Zn3HgTe4 in R-3, Te migration by the interstitial mechanism, path: the easiest by ML-r²SCAN on a learned potential's paths → migration barrier 0.24 eV
CsRb<sub>2</sub>KAu<sub>4</sub> in R-3m, #166, vacancy-mediated Cs self-diffusion, ion charge: 2, path: the easiest by ML-r²SCAN+rVV10 on a learned potential's paths → migration barrier 0.69 eV
CdSe in F-43m, Cd migration by the vacancy mechanism, charge: 2, path: the easiest by ML-r²SCAN on a learned potential's paths → migration barrier 0.88 eV
Y5Si3 in P63/mcm, Y migration by the vacancy mechanism, path: the easiest by ML-r²SCAN on a learned potential's paths → migration barrier 1.09 eV
Cr3AgSiSe7 in P63, Ag migration by the vacancy mechanism, charge: 1, path: the easiest by ML-r²SCAN+rVV10 on a learned potential's paths → migration barrier 0.56 eV
manganese(II) telluride (MnTe) in Cmme, #67, Mn interstitial migration, ion charge: 2, path: the easiest by ML-r²SCAN+rVV10 on a learned potential's paths → migration barrier 0.63 eV
Er<sub>5</sub>Mo<sub>8</sub>W<sub>3</sub>O<sub>36</sub> in Fmmm, #69, Er interstitial migration, ion charge: 3, path: the easiest by ML-r²SCAN+U on a learned potential's paths → migration barrier 2.03 eV
SrEuAl3O7 in Cmm2, Al migration by the vacancy mechanism, charge: 2, path: the easiest by ML-HSE06 on a learned potential's paths → migration barrier 1.67 eV
C15 GdNi<sub>2</sub>, vacancy-mediated Ni self-diffusion, path: the easiest by ML-r²SCAN on a learned potential's paths → migration barrier 0.99 eV
strontium metavanadate (SrV<sub>2</sub>O<sub>6</sub>) in C2/m, #12, vacancy-mediated Sr self-diffusion, ion charge: 2, path: the easiest by ML-r²SCAN on a learned potential's paths → migration barrier 1.29 eV
Ag2GeSe2S in Cmc21, Se migration by the interstitial mechanism, charge: 1, path: the easiest by ML-r²SCAN on a learned potential's paths → migration barrier 0.24 eV
Sr2CuO3 in Immm, Sr migration by the vacancy mechanism, charge: 2, path: the easiest by ML-r²SCAN on a learned potential's paths → migration barrier 1.46 eV
ordered Si<sub>0.5</sub>Sn<sub>0.5</sub> in P-6m2, #187, Sn interstitial migration, path: the easiest by ML-r²SCAN+rVV10 on a learned potential's paths → migration barrier 0.14 eV
KPuS<sub>2</sub> in R-3m, #166, K interstitial migration, ion charge: 1, path: the easiest by ML-r²SCAN+rVV10 on a learned potential's paths → migration barrier 0.31 eV
Zr<sub>3</sub>Se in I-4, #82, vacancy-mediated Se self-diffusion, path: the easiest by ML-r²SCAN on a learned potential's paths → migration barrier 1.80 eV
Zr<sub>4</sub>Pt<sub>2</sub>O in Fd-3m, #227, vacancy-mediated O self-diffusion, path: the easiest by ML-r²SCAN on a learned potential's paths → migration barrier 2.81 eV